Estimates, from a fitted model

Columns: ML-estimated volume per atom [Å³]; ML-estimated Debye temperature θ_D [K]; ML-estimated enthalpy of formation ΔH_f [eV per atom]
Rb2H2B10O17 11.3, 419, -2.51
ScCdF6 [R-3, No. 148] 15.4, 273, -3.31
Sc0.95Zr0.05Cu 17.4, 351, -0.25
Sc2VPO8 11.3, 566, -3.13
KIr2BP2H2O10 11.7, 357, -1.85
Sr2FeF7 13.9, 354, -3.57
Sm15Ga44B52 13.2, 441, -0.38
CsFeBV2HO9 13.7, 360, -2.21
Na8HgC8N4O2 16.2, 287, -0.40
Cd3Te2Cl2 [I2_13, No. 199] 29, 150, -0.82
TbTlRh 21, 196, -0.61
SrLiSn2F11 13.8, 288, -3.09
BaSbF7 14.9, 263, -3.08
C12.74V0.26H10BrN5O8 11.2, 270, -0.45
Ga3H24C6Se4F6 11.6, 214, -0.60
SnCuSiTe3 [P2_1/c, No. 14] 28, 184, -0.19